Estimated by a model fitted to DFT

[surrogate r2SCAN+rVV10] Fm-3m Fe3Si(111) on P213 PtAl(111): work of separation = 4.94 J/m²
[surrogate r2SCAN+rVV10] tetragonal lead tetrafluoride (001) with a tetragonal NbIr(100) overlayer (remark: this method failed a lab check: work of separation): work of separation = 6.58 J/m²
[surrogate r2SCAN+rVV10] orthorhombic Zn₂PN₃(100) with a hexagonal zirconium(10-10) overlayer (remark: this method failed a lab check: work of separation): work of separation = 2.93 J/m²
[surrogate r2SCAN+rVV10] tetragonal copper dialuminide (110) with a cubic dysprosium dihydride (111) overlayer: work of separation = 1.85 J/m²
[surrogate r2SCAN+rVV10] orthorhombic strontium hydride (100) with an orthorhombic molybdenum digermanide (001) overlayer (remark: this method failed a lab check: work of separation): work of separation = 1.48 J/m²
[surrogate r2SCAN+rVV10] platinum(111) on top of titanium monosilicide (210) (remark: this method has passed no lab check, and failed one on pairs that react): work of separation = 4.33 J/m²
[surrogate r2SCAN+rVV10] cubic V₃Sn(110) with a tetragonal tetrapalladium sulfide (001) overlayer: work of separation = 5.68 J/m²
[surrogate r2SCAN+rVV10] Immm V3B4(112) on P42/mnm Ti2N(110): work of separation = 4.62 J/m²